Calculated results with some random noise added

When interstitial Ru diffusion in TiO2 (P42/mnm) (rutile, charge +4, unpaired electrons: 2) is calculated with approximate r2SCAN (remark: r2SCAN's barrier changed by -0.53 eV from the smaller supercell to the larger, so it may not be converged in the cell's size), the activation energy for migration (within the (0 0 1) plane) is 2.01 eV. We ran approximate HSE06 on In on Zn's site next to interstitial H in wurtzite ZnO and found that its binding energy associated with In_Zn(+1) + H_i(+1) + 2 e⁻ → In_Zn–H_i(0) is -0.3 eV. We ran approximate HSE06 on Y replacing a Hf atom paired with a missing O atom in monoclinic HfO2 and found that its binding energy (positive if they attract) (Y_Hf(-1) + v_O(0) → Y_Hf–v_O(-1)) is 0 eV. When the O-on-C substitution adjacent to a single B atom replacing C in C (Fd-3m) is calculated with approximate HSE06, the binding energy (positive if they attract) (B_C(-1) + O_C(0) → B_C–O_C(-1)) is 1.48 eV. When Cl on C's site in 4H-SiC (P63mc) is calculated with approximate HSE06, the location of ε(+2/+1) above the valence band edge is 2.24 eV. We ran approximate HSE06 on substitutional Mg on the Al sublattice beside C substituting for Al in α-Al2O3 and found that its thermodynamic 0/-1 level above the valence band is 4.98 eV. When the nearest-neighbour configuration of the C_Si substitutional defect and substitutional P on the Si site in β-Si3N4 is calculated with approximate HSE06, the neutral-state association energy is 2.37 eV. We ran approximate HSE06 on the C_O-Mg_Zr complex in monoclinic ZrO2 and found that its binding energy (positive if they attract) (C_O(+2) + Mg_Zr(-2) → C_O–Mg_Zr(0)) is 2.4 eV.